YNiBi(110) (F-43m) covered by Ti3AlN(100) (Pm-3m)
functional: ML-r²SCAN+rVV10 with HSE06 band edges
remark: this method failed a lab check
electron barrier: 0.18 eV

P63/mmc Mg(0001) on C2/m Al2O3(100)
functional: ML-r²SCAN+rVV10 with HSE06 band edges
remark: this method failed a lab check
electron barrier: 1.85 eV

BaO2(001) (I4/mmm) covered by Co2MnSn(100) (Fm-3m)
functional: ML-r²SCAN+rVV10 with HSE06 band edges
remark: this method failed a lab check
electron barrier: 2.67 eV

CaCrO4(100) (I41/amd) covered by TaSi2(10-10) (P6422)
functional: ML-r²SCAN+rVV10 with HSE06 band edges
remark: this method failed a lab check
electron barrier: 0.24 eV